Estimated by a model fitted to DFT

film of Fm-3m YP(100) on Fm-3m NbN(100) by surrogate r2SCAN+rVV10 -> work of separation 1.3 J/m²
film of C2/c Pd5B2(201) on Immm Na2PtO2(010) by surrogate r2SCAN+rVV10 (remark: this method failed a lab check: work of separation) -> work of separation 1.4 J/m²
Pm-3m HoHg(110) on I4/mmm NbPd3(112) by surrogate r2SCAN+rVV10 -> work of separation 3 J/m²
Rh(001) on NbC(001) (rock salt structure) by surrogate r2SCAN+rVV10 (remark: this method has passed no lab check, and failed one on pairs that react) -> work of separation 3.9 J/m²
film of Pbcn FeAl3Si2(001) on Fm-3m YPo(100) by surrogate r2SCAN+rVV10 -> work of separation 1.9 J/m²
Hf(0001) coating on SrF2(111) by surrogate r2SCAN+rVV10 (remark: this method failed a lab check: a work of adhesion's change between two substrates) -> work of separation 0.8 J/m²
film of C2/m Sr2Ru3O10(10-1) on Fm-3m Al(100) by surrogate r2SCAN+rVV10 -> work of separation 3.9 J/m²
P63/mmc Ti2AlC(0001) on Pm-3m YbHg(110) by surrogate r2SCAN+rVV10 -> work of separation 2.8 J/m²
Fm-3m PtSn2(110) on Fm-3m KBr(100) by surrogate r2SCAN+rVV10 (remark: this method failed a lab check: work of separation) -> work of separation 0.3 J/m²
film of Pm-3m TmAu(110) on I4/mmm Pr2O2Te(101) by surrogate r2SCAN+rVV10 (remark: this method failed a lab check: work of separation) -> work of separation 1.1 J/m²
P63/mmc C(0001) on R-3m RbLaO2(10-14) by surrogate r2SCAN+rVV10 (remark: this method failed a lab check: work of separation) -> work of separation 0.4 J/m²
film of Fd-3m LiZn(111) on Pbca ZnAs(001) by surrogate r2SCAN+rVV10 (remark: this method failed a lab check: work of separation) -> work of separation 1.3 J/m²